crystal; symmetry; method; bare plasma frequency ω_pl [eV]
tetragonal SrNi₂P₂; No. 139; ML-DFT-r2SCAN; 4.96
rhombohedral LiNiLa₂; No. 166; ML-r²SCAN+U; 3.41
tetragonal Ti₂NiGe; No. 123; ML-DFT-r2SCAN; 3.89
tetragonal Hf₄Ru₂IrCu; No. 107; ML-DFT-r2SCAN; 3.33
Nb4Pt3; R-3; ML-DFT-r2SCAN; 3.02
tetragonal Sc₂MoGa₅; No. 107; ML-DFT-r2SCAN; 3.23
tetragonal Ca₂MgCuN; No. 123; ML-DFT-r2SCAN; 3.97
hexagonal Ba₃ZnGa₈Ag₂; No. 194; ML-DFT-r2SCAN; 3.49
monoclinic Ti₂Pd₆Pt; No. 12; ML-DFT-r2SCAN; 3.18
orthorhombic ScPt₂Zn; No. 59; ML-DFT-r2SCAN; 5.43
tetragonal HfTa₃Zn₆Cr₂; No. 79; ML-DFT-r2SCAN; 2.31
monoclinic YPd₁₄Sb; No. 12; ML-DFT-r2SCAN; 3.30
tetragonal Er₃Ga₂; No. 140; ML-DFT-r2SCAN; 1.90
Sc4Cu6Si3Ni8; R3m; ML-DFT-r2SCAN; 2.92
Zr8Co2Ni5RhO2; P4/mcc; ML-DFT-r2SCAN; 2.41
hexagonal ordered Ba₀.₅Sr₀.₅Ga₃Ir; No. 194; ML-DFT-r2SCAN; 3.10
tetragonal SrNiGe₃; No. 107; ML-DFT-r2SCAN; 4.71
rhombohedral ordered Sr₀.₅Ba₀.₅Pd₂Ga; No. 166; ML-DFT-r2SCAN; 4.98
Fe6ZnGa2; Fmmm; ML-DFT-r2SCAN; 5.47
Sr4Pd2AgAu; R-3m; ML-DFT-r2SCAN; 4.57
Cs2Pd2Hg; R-3m; ML-r²SCAN+rVV10; 3.04
orthorhombic Sr₇Mg₄InAg₅; No. 69; ML-DFT-r2SCAN; 3.20
Mg8AgNb2; Immm; ML-DFT-r2SCAN; 3.43
monoclinic Sc₄V₂N₃C₃; No. 15; ML-DFT-r2SCAN; 2.58
tetragonal Sr₁₂CuAg₃Rh₂; No. 132; ML-DFT-r2SCAN; 2.05
tetragonal Co₁₄GePdAu₂; No. 129; ML-DFT-r2SCAN; 5.16
monoclinic MgAu₃As; No. 11; ML-DFT-r2SCAN; 4.34
Nb36RhSi23; Pmm2; ML-DFT-r2SCAN; 2.21
cubic Ca₄Rh₇Sn₆; No. 229; ML-DFT-r2SCAN; 2.90
orthorhombic Ti₃Rh₄As₄; No. 22; ML-DFT-r2SCAN; 1.57
rhombohedral Zn₁₇Ga₁₂Ni₆Ir₂; No. 160; ML-DFT-r2SCAN; 3.97
Hf2Fe3Ga4; Fmmm; ML-DFT-r2SCAN; 3.46